Rough figures, taken from calculations and perturbed at random

SiO₂ (P3₂21, #154), O-vacancy-assisted migration of O-site S, α-quartz, q = 0; approximate r²SCAN (remark: At the highest saddle the closed shell isn't the lowest electronic state); migration energy along [0 0 1] 4.78 eV
zincblende GaSb (F4̄3m, #216), Be-Te pair (Be_Ga–Te_Sb); approximate HSE06; pair binding energy (energy cost of separating the pair) for neutral pair from neutral constituents 1.5 eV
Al₂O₃ (C2/m, #12), Ga interstitial migration, θ-phase, q = +3; approximate r²SCAN; migration energy along [0 1 0] 0.95 eV
ZnTe (F-43m), Ta migration by the interstitial mechanism, zinc-blende, charge +2, unpaired electrons: 3; approximate HSE06 (remark: The search reached its limit of time before it had tried every likely hop, so a lower path is likelier than usual; If the spin changes on the way, to 1 unpaired electrons, the barrier in r2SCAN could be as low as 1.74 eV); 3D migration barrier 2.16 eV
β-Ga₂O₃, Ge-O pair (Ge_Ga–Oᵢ); approximate HSE06; trap level Et − Ev (+/-) 2.72 eV
fluorite CaF₂, vacancy-H pair (V_F–Hᵢ); approximate HSE06 (remark: the atom fills the vacancy); pair binding energy (energy cost of separating the pair) for (V_F-Hᵢ)[0] from V_F[+] + Hᵢ[-] 2.65 eV
zincblende GaAs (F4̄3m, #216), Si-Sn pair (Si_As–Sn_Ga); approximate HSE06; pair binding energy (energy cost of separating the pair) for neutral pair from neutral constituents 2.45 eV
InGaZnO₄ (P2/m, #10), Mg-vacancy pair (Mg_Zn–V_In), an ordered alloy; approximate HSE06 (remark: the host may rearrange around Mg_Zn–v_In(0); Mg_Zn–v_In(-2) can rearrange into a lower defect; Mg_Zn–v_In can rearrange into a lower defect); trap depth Ec − Et (0/2-) 2.2 eV